Neither calculated nor measured, every value below is a machine-learned model's estimate of what the named method would find. Some random noise has been added.

Entry for a substitutional Ga atom at the Si(001) face beneath a layer of ScPd2Ga (relaxed from COD 1523491) (remark: an idealized interface): ML-predicted r2SCAN bulk-to-interface segregation energy = -1.26 eV.
ML-predicted r2SCAN | Al on the Si sublattice at the Si(001) face beneath a layer of amorphous Ga0.9Al0.1O1.5 (remark: an idealized interface; a learned potential made the glass) | best-site segregation energy (interface minus semiconductor interior) | -1.33 eV
[ML-predicted r2SCAN] The bulk-to-interface segregation energy for N occupying one Si site sitting between the Zr2Ag film and the Si(001) surface (remark: an idealized interface) is about -2.9 eV.
ML-predicted r2SCAN puts the segregation energy (final minus initial energy as the dopant leaves the semiconductor interior for the best interface site) for N substituting for Si at the buried interface of Nb6C5 (relaxed from COD 1536531)-covered Si(111) (remark: an idealized interface) at -3.84 eV.
ML-predicted r2SCAN+rVV10 relaxed separation energy per unit area for Co(0001) on Al-ended 211 MAX-type V2AlC(0001) with Mg impurities at 8.0e14 cm⁻² where the two meet (remark: this method has passed no lab check, and failed one on pairs that react): 1.54 J/m².
For the Sb(0001)/Hf-ended HfB2(0001) (aluminium diboride structure) interface with 5.9 atoms of C per square nanometre (remark: not checked against measurements), ML-predicted r2SCAN gives the relaxed interfacial work of separation as 1.34 J/m².
If ML-predicted HSE06 is used for one Sc atom in an interstitial position bound to a monovacancy with two Se substituted in its first shell in Si, the resulting interstitial binding energy (relative to the existing neutral cluster and a distant neutral interstitial, positive if bound) is about 2.4 eV.
ML-predicted r2SCAN | an extra Sc atom between lattice sites in the interfacial region of Y (hcp)/SiGe(001) (remark: an idealized interface) | segregation energy (dopant energy at the best interface site minus that inside the semiconductor) | -1.4 eV
